Surrogate-model predictions

With estimated r2SCAN+rVV10, we obtain for PtGe(011) grown on hexagonal NbN(10-12) a work of separation of 3.52 J/m². With estimated r2SCAN+rVV10, we obtain for Na2S(111) grown on BaSnO3(110) a work of separation of 0.56 J/m². Calculations on NdHg(110) grown on Pt5Se4(001) with estimated r2SCAN+rVV10 yield a work of separation of 2.34 J/m². Calculations on In(110) grown on WN(0001) with estimated r2SCAN+rVV10 yield a work of separation of 3.09 J/m². Calculations on ZnF2(100) grown on RuSi(100) with estimated r2SCAN+rVV10 yield a work of separation of 0.79 J/m². Calculations on V(100) grown on RuB2(001) with estimated r2SCAN+rVV10 yield a work of separation of 5.48 J/m². Calculations on NaH(100) grown on Ba2ZrS4(001) with estimated r2SCAN+rVV10 yield a work of separation of 0.32 J/m². Calculations on Pnma YAlO3(100) on Ia-3 Y2O3(110) with estimated r2SCAN+rVV10 yield a work of separation of 1.95 J/m².